Surrogate-model predictions

## cubic BaMoO3(110) on tetragonal Cu2CdGeSe4(001)
ML-estimated r²SCAN+rVV10 results
remark: this method failed a lab check: work of separation
work of interfacial separation: 0.62 J m-2

## tetragonal MoSi2(101) on tetragonal YSi2(001)
ML-estimated r²SCAN+rVV10 results
work of interfacial separation: 2.47 J m-2

## orthorhombic AlO2H(100) on cubic CaSe(100)
ML-estimated r²SCAN+rVV10 results
work of interfacial separation: 0.65 J m-2

## hexagonal YSi2(10-11) on orthorhombic Ir3Si4(100)
ML-estimated r²SCAN+rVV10 results
work of interfacial separation: 2.28 J m-2

## cubic FeCo(110) on orthorhombic ZrTe5(010)
ML-estimated r²SCAN+rVV10 results
work of interfacial separation: 1.28 J m-2

## cubic Sr3SnO(100) on tetragonal ZrH2(112)
ML-estimated r²SCAN+rVV10 results
work of interfacial separation: 1.91 J m-2

## R-3 Pd20Te7(01-12) on Pnma CaSnO3(001)
ML-estimated r²SCAN+rVV10 results
remark: this method failed a lab check: work of separation
work of interfacial separation: 1.04 J m-2

## tetragonal MnIr(101) on cubic Sc3InN(100)
ML-estimated r²SCAN+rVV10 results
work of interfacial separation: 3.24 J m-2

## cubic HfRu(110) on tetragonal AgAlTe2(101)
ML-estimated r²SCAN+rVV10 results
remark: this method failed a lab check: work of separation
work of interfacial separation: 2.03 J m-2

## cubic HfMo2(100) on cubic LaMg3(100)
ML-estimated r²SCAN+rVV10 results
work of interfacial separation: 3.44 J m-2

## TaN(10-10) (P-62m) on orthorhombic Ru2Si(001)
ML-estimated r²SCAN+rVV10 results
work of interfacial separation: 4.22 J m-2

## cubic Mo(100) on hexagonal ScB2(0001)
ML-estimated r²SCAN+rVV10 results
work of interfacial separation: 5.95 J m-2

## orthorhombic TiGe2(010) on cubic ErSb(100)
ML-estimated r²SCAN+rVV10 results
work of interfacial separation: 1.21 J m-2

## cubic ThGe(100) on cubic ZrOS(100)
ML-estimated r²SCAN+rVV10 results
remark: this method failed a lab check: work of separation
work of interfacial separation: 1.41 J m-2

## cubic Pd13Te3(111) on cubic CdTe(111)A
ML-estimated r²SCAN+rVV10 results
remark: this method failed a lab check: work of separation
work of interfacial separation: 1.89 J m-2

## tetragonal Hf3Ge(100) on cubic Nb3Te(110)
ML-estimated r²SCAN+rVV10 results
work of interfacial separation: 4.3 J m-2